Estimated by a model fitted to DFT

Fm-3m Pt(110) on I41md TaAs(103) by ML-r²SCAN+rVV10 => separation work 3.5 J m-2
Fd-3m ZnAl2O4(110) on F-43m CdS(110) by ML-r²SCAN+rVV10 => separation work 1.08 J m-2
Pd2B(010)/Sb2S3(100) interface by ML-r²SCAN+rVV10 (remark: this method failed a lab check: work of separation) => separation work 0.98 J m-2
BAs(110)/LaYO3(100) interface by ML-r²SCAN+rVV10 => separation work 1.23 J m-2
HfH2(112)/TaC(100) interface by ML-r²SCAN+rVV10 => separation work 2.81 J m-2
Li(110)/B-terminated NbB2(0001) interface by ML-r²SCAN+rVV10 (remark: this method has passed no lab check, and failed one on pairs that react) => ideal work of separation (W_sep) 3.82 J m-2
Tm(10-11)/MoP2(010) interface by ML-r²SCAN+rVV10 => separation work 3.56 J m-2
Pd4Se(100)/YPt2(100) interface by ML-r²SCAN+rVV10 => separation work 4.13 J m-2
Fm-3m Li2S(110) on Fm-3m CrN(100) by ML-r²SCAN+rVV10 => separation work 1.01 J m-2
LaCuO3(11-20)/CoPt(100) interface by ML-r²SCAN+rVV10 => separation work 3.18 J m-2
Y2C(0001)/Na2Se(111) interface by ML-r²SCAN+rVV10 (remark: this method failed a lab check: work of separation) => separation work 0.46 J m-2
TiO(20-1)/ScRh3(100) interface by ML-r²SCAN+rVV10 => separation work 3.98 J m-2
Cr3Si(100)/ThS2(100) interface by ML-r²SCAN+rVV10 (remark: this method failed a lab check: work of separation) => separation work 2.29 J m-2
BaCu2O2(101)/SiSe2(110) interface by ML-r²SCAN+rVV10 => separation work 0.51 J m-2
AlB2(10-11)/Ca2PI(0001) interface by ML-r²SCAN+rVV10 (remark: this method failed a lab check: work of separation) => separation work 0.25 J m-2
Tl(0001)/4H-type SiC(10−10) interface by ML-r²SCAN+rVV10 (remark: this method failed its lab check) => ideal work of separation (W_sep) 1.56 J m-2